Machine-learning estimates, not calculations

ML-predicted HSE06 predicts that As on Si's site next to interstitial Fe in silicon (remark: shallow levels aren't counted) has an energy of the +2/+1 transition above the valence band top of 0.29 eV.

surrogate HSE06 gives a nearest-neighbor pair of a Ti_Zr substitution and a B atom occupying a Zr site in monoclinic ZrO2 (P21/c) (remark: shallow levels aren't counted) a transition level above valence band (-1/-2) of 3.93 eV.

estimated HSE06 predicts that hafnium in place of one cadmium atom next to indium in place of one cadmium atom in zinc-blende CdTe (remark: shallow levels aren't counted) has a +3/+1 thermodynamic level (from VBM) of 1.21 eV.

ML-estimated HSE06 gives Ag in place of one Sn atom next to Ta at a Sn site in rutile SnO2 (remark: shallow levels aren't counted) a transition level above valence band (+1/0) of 0.55 eV.

surrogate HSE06 gives the Se_N-Sr_B pair in hexagonal BN (remark: shallow levels aren't counted) a position of the 0/-1 level above the VBM of 4.38 eV.

ML-estimated HSE06 predicts that the Cu_i defect and one N atom in an interstitial position on neighbouring sites in low quartz (SiO2) (remark: shallow levels aren't counted) has a transition level above valence band (+1/0) of 3.03 eV.

ML-HSE06 predicts that substitutional C on the Sb site and the C interstitial on neighbouring sites in zinc-blende GaSb (remark: shallow levels aren't counted) has a location of ε(+1/-1) above the valence band edge of 0.34 eV.

surrogate HSE06 predicts that a nearest-neighbor pair of a Ti atom occupying a Mg site and Te on the O site in rock-salt MgO (remark: shallow levels aren't counted) has a position of the +1/0 level above the VBM of 4.89 eV.

ML-predicted HSE06 gives phosphorus on the oxygen site next to a fluorine atom at an interstitial site in bixbyite In2O3 (remark: shallow levels aren't counted) a transition level above valence band (+2/0) of 1.92 eV.

ML-HSE06 gives Ti on Hf's site next to interstitial F in Hf0.5Zr0.5O2 in hafnia's polar orthorhombic form, with Hf and Zr in alternate (001) planes (remark: shallow levels aren't counted) a transition level above valence band (+1/0) of 0.74 eV.

ML-estimated HSE06 gives K at a Hf site next to Mg on the Hf site in monoclinic HfO2 (P21/c) (remark: shallow levels aren't counted) a transition level above valence band (0/-1) of 1.02 eV.

surrogate HSE06 predicts that the Na_Si-W_Si complex in ZrSiO4 (I41/amd) (remark: shallow levels aren't counted) has a position of the 0/-1 level above the VBM of 1.88 eV.

surrogate HSE06 predicts that a single Ti atom replacing Si as a nearest neighbour of Zn substituting for Si in beta-Si3N4 (remark: shallow levels aren't counted) has a transition level above valence band (-1/-2) of 1.42 eV.

ML-predicted HSE06 predicts that a complex of Li substituting for Al and the Al vacancy in wurtzite AlN (remark: shallow levels aren't counted) has an energy of the +1/0 transition above the valence band top of 1.09 eV.

ML-HSE06 gives interstitial Ga beside Sn on the Zn site in crystalline InGaZnO4, with Ga and Zn ordered in rows (remark: shallow levels aren't counted) a +5/+3 ionization level above the VBM of 1.81 eV.

surrogate HSE06 gives As on Ge's site next to P on O's site in rutile GeO2 (remark: shallow levels aren't counted) a E(+4/+2) − E_VBM of 1 eV.

ML-predicted HSE06 gives a Cr_i interstitial beside magnesium substituting for beryllium in wurtzite BeO (P63mc) (remark: shallow levels aren't counted) a ε(+3/+2) referenced to the valence band edge of 1.7 eV.

ML-estimated HSE06 predicts that interstitial C next to interstitial N in θ-Al2O3 (remark: shallow levels aren't counted) has a transition level for +2/+1 relative to the VBM of 1.12 eV.

estimated HSE06 gives the V_As defect and a single Na interstitial on neighbouring sites in zinc-blende GaAs (F-43m) (remark: shallow levels aren't counted) a (0/-1) level measured from the valence band maximum of 1.22 eV.

ML-predicted HSE gives a defect pair of a nickel interstitial defect and a vanadium substitutional on silicon in zinc-blende SiGe (atomically ordered alloy) (remark: shallow levels aren't counted) a transition level above valence band (0/-1) of 0.66 eV.

surrogate HSE06 predicts that the C_S-Co_i pair in 2H-MoS2 (P63/mmc) (remark: shallow levels aren't counted) has a thermodynamic +1/0 level above the valence band of 0.23 eV.

ML-estimated HSE06 gives a complex of substitutional B on the Si sublattice and Cl replacing an O atom in Si2N2O (Cmc21) (remark: shallow levels aren't counted) a transition level above valence band (+1/0) of 0.17 eV.

ML-predicted HSE06 predicts that the nearest-neighbour pair of one S atom in place of a host O atom and a single Hf atom replacing Al in rhombohedral LaAlO3 (remark: shallow levels aren't counted) has a transition level above valence band (+5/+3) of 0.91 eV.

ML-estimated HSE06 gives a complex of beryllium substituting for gallium and a nickel interstitial in In0.5Ga0.5As, with In and Ga in alternate (001) planes (the real alloy is mostly random) (remark: shallow levels aren't counted) a transition level above valence band (0/-1) of 0.44 eV.

ML-HSE06 gives In on C's site next to Sb on C's site in 4H-SiC (remark: shallow levels aren't counted) an energy of the +1/0 transition above the valence band top of 1.46 eV.

ML-HSE06 gives the nearest-neighbour configuration of Al on the C sublattice and I on the C sublattice in diamond (remark: shallow levels aren't counted) a transition level above valence band (+1/0) of 3.24 eV.

ML-HSE06 gives C on O's site next to Mg on Sc's site in bixbyite Sc2O3 (remark: shallow levels aren't counted) a ε(+3/+1) referenced to the valence band edge of 3.17 eV.

ML-HSE06 gives the Ti_Ga-Cl_i complex in β-Ga2O3 (remark: shallow levels aren't counted) a transition level above valence band (0/-1) of 4.07 eV.

estimated HSE06 gives a single O interstitial next to C at a site normally held by O in hexagonal La2O3 (remark: shallow levels aren't counted) a transition level for 0/-2 relative to the VBM of 3.59 eV.

estimated HSE06 predicts that S on N's site next to Sb on Ga's site in α-GaN (remark: shallow levels aren't counted) has a transition level above valence band (+2/+1) of 2.87 eV.

ML-HSE06 gives Zn substituting for In with a single Sb atom replacing In as its nearest neighbour in zinc-blende InP (F-43m) (remark: shallow levels aren't counted) a transition level above valence band (+1/0) of 1.1 eV.